ML estimates for known or invented materials.

We ran ML-r2SCAN+rVV10 on Nb(110)/SnO2(110) (remark: this method failed a lab check) and found that its interfacial cleavage energy is 3.32 J/m^2. We ran ML-r2SCAN+rVV10 on rhombohedral CaSn2Sb2 (R-3m) and found that its B_0 is 41.9 GPa. When RuO (P-62m) is calculated with ML-r²SCAN, the mean linear CTE at 300 K is 5.8 10⁻⁶/K. When the Pt_Ba + Ba_Pt antisite pair in triclinic Ba4Pd9Pt3 (P1) (charge: 0) is calculated with ML-r²SCAN, the formation energy of a pair of neighbouring anti-site defects is 2.99 eV. We ran ML-r²SCAN on monoclinic PtAsP (P2_1/c) (T/K = 300) and found that its lattice thermal conductivity κ_l in the absence of isotopic disorder is 46 W/m·K. We ran ML-r2SCAN+rVV10 on Be7AlSn9Te7As13 (P-1) and found that its static dielectric constant κ is 13.6. We ran ML-r²SCAN on crystalline Mo3HfC4 deposited on a-SiO2 (remark: a learned potential made the glass) and found that its work of adhesion W_ad for rigid separation is 0.79 J/m^2. When amorphous Zr11.6Hf9.9Te7.5Al5.1O65.8 is calculated with ML-r2SCAN+rVV10 (remark: a learned potential made the glass), the material density is 6.28 g/cc. We ran ML-RPBE on tetragonal FeCo3Ga4(1 1 0) surface (P4/mmm) and found that its carbon adsorption energy calculated with the RPBE functional is 1.92 eV. We ran ML-r²SCAN on rhombohedral Ba3Mn2RuO9 (R-3m) and found that its B_0 is 121 GPa. When a substitutional N impurity at the S site in orthorhombic AgPS (Pnma) is calculated with ML-HSE06 (remark: further charges may be stable), the transition level ε(0/-1) measured from the VBM is 0.15 eV. When CuFeSe2 (I-42d) (at 300 K) is calculated with ML-r²SCAN, the lattice thermal conductivity κ_l in the absence of isotopic disorder is 7.6 W/m·K. When monoclinic CaHfSi2O7(1 0 0) surface (C2) is calculated with ML-r²SCAN, the r2SCAN-calculated carbon adsorption energy ΔE_C is 4.57 eV. When interstitial Cu in Sr2CaTi3O9 (Pnma) is calculated with an ML model of the study of a defect (r2SCAN, against HSE06's band edges) (remark: further charges may be stable), the formation energy of the defect with the Fermi level at mid-gap, under growth conditions that favour it is 2.10 eV. When orthorhombic La2CrNiPt2Al3 (Amm2) is calculated with ML-r²SCAN, the unscreened plasma frequency is 2.49 eV. We ran an ML model of the study of adsorption in HSE06 (starting from r2SCAN's structures) on the (1-10) surface of NaPrCdHgS4 (P1) and found that its ΔE_O* (HSE06) is 1.79 eV.